Estimates for ideal, clean interfaces

WP₂(021) on CuAl₂(211); ML-estimated r2SCAN+rVV10; work of separation 2.01 J m⁻²
Pd₃Te₂(010) on Sr₂Si(001); ML-estimated r2SCAN+rVV10 (remark: this method failed a lab check: work of separation); work of separation 1.69 J m⁻²
BaPd(010) on Xe(110); ML-estimated r2SCAN+rVV10 (remark: this method failed a lab check: work of separation); work of separation 0.15 J m⁻²
Fd-3m LiGa(111) on Fm-3m LaH2(111); ML-estimated r2SCAN+rVV10; work of separation 1 J m⁻²
Ag(111) on RbLuO₂(101̄4); ML-estimated r2SCAN+rVV10 (remark: this method failed a lab check: work of separation); work of separation 0.61 J m⁻²
SrPd₂(100) on NbAs(001); ML-estimated r2SCAN+rVV10; work of separation 2.96 J m⁻²
Mg(0001)/Al-terminated Ti₂AlN(0001); ML-estimated r2SCAN+rVV10 (remark: this method has passed no lab check, and failed one on pairs that react); work of separation 1.55 J m⁻²
Sr(111) on B-ended HfB2(0001) (aluminium diboride structure); ML-estimated r2SCAN+rVV10 (remark: this method has passed no lab check, and failed one on pairs that react); work of separation 3.23 J m⁻²
Ge(111) on GdAlO₃(001); ML-estimated r2SCAN+rVV10; work of separation 0.83 J m⁻²
BP(110) on CdZnTe₂(100) [zincblende (110)]; ML-estimated r2SCAN+rVV10; work of separation 0.84 J m⁻²
Ru₂B₃(101̄2) on Pt₂Si(112); ML-estimated r2SCAN+rVV10; work of separation 3.25 J m⁻²
NaI(100) on NdN(100); ML-estimated r2SCAN+rVV10; work of separation 0.38 J m⁻²